Surrogate-model predictions

With ML-predicted r2SCAN, we obtain for Sb on interstitial sites, q = +5 in fluorite CaF2 a kinetic barrier to long-range diffusion of 3.01 eV. With ML-predicted HSE06, we obtain for Sn hopping via vacancies in SiC (F-43m) (3C, on Si's site, paired with a vacancy of Si, charge 0) a long-range migration barrier of 6.05 eV. Calculations on Na on interstitial sites with charge +1 in bixbyite Y2O3 with ML-HSE06 yield a rate-limiting migration barrier of 1.39 eV. With ML-predicted r2SCAN, we obtain for Mo in interstitial configuration in the +1 charge state in HfSiO4 (zircon-type) a migration barrier of 0.86 eV. With estimated r2SCAN, we obtain for the +4 state of mobile interstitial W in TiO2 (P42/mnm) (rutile) a migration barrier of 1.66 eV. With ML-predicted r2SCAN, we obtain for Be interstitial [+2] in cuprite Cu2O a migration enthalpy of 0.62 eV. With ML-predicted r2SCAN, we obtain for the Br interstitial [0] in C (Fd-3m) (diamond-cubic) a migration enthalpy of 4.86 eV. With estimated r2SCAN, we obtain for interstitial silicon diffusion in ZnSe (F-43m) (zinc-blende, charge +4) an energy barrier for diffusion (excluding formation) of 1.47 eV.